Estimated by a model fitted to DFT

Within ML-predicted HSE06, I on Si moving with a neighbouring V_Si in the +1 charge state in 3C-SiC is found to have an activation energy for migration of 6.14 eV.